Crystal  Symmetry  System  Theory  Remark  Result
Ba2Sn (010)  Pnma, orthorhombic  from the bulk band edges  ML-HSE06  -  ionization potential 2.4 eV
InAlAs2(001)–RhSi interface  -  -  ML-r2SCAN  -  interface energy 1.2 J/m²
ZnAl2GeN4  I-42m, tetragonal  In at the Ge position (In(Ge))  an ML model of the study of a defect (r2SCAN, against HSE06's band edges)  further charges may be stable  defect's formation energy in mid-gap, under the growth that favours it 2.4 eV
C5H10N7NaO2 (101)  P-1, triclinic  from the bulk band edges  ML-HSE06  -  ionization potential 7.6 eV
C20H12O5W  P-1, triclinic  -  ML-HSE06  -  electronic permittivity 3.2
AgNb3Se6 (10-11)  P6_3/mcm, hexagonal  -  ML-r2SCAN  -  work function 5.0 eV
amorphous Sc1O1.29P0.14 on GaN  -  -  ML-r2SCAN with hybrid band edges  a learned potential made the glass; this method failed a lab check  electron barrier 1.7 eV
Al0.55Si0.36B0.09O0.672N0.672 glass  -  -  ML-r2SCAN+rVV10  a learned potential made the glass  Young's modulus 179 GPa
Sm2PdO4 (105)  I4/mmm, tetragonal  -  ML-r2SCAN  -  work function 5.2 eV
NaBaLaBr6  P4_2/mmc, tetragonal  -  ML-HSE06  -  electronic permittivity 3.3
Fe38Co28Ta9B25 glass  -  -  ML-r2SCAN  a learned potential made the glass; the modulus is about 15% above a fully relaxed glass's  Young's modulus 192 GPa
HgAsP  Pna2_1, orthorhombic  -  ML-r2SCAN  without LO-TO splitting  highest zone-center phonon frequency 397 cm⁻¹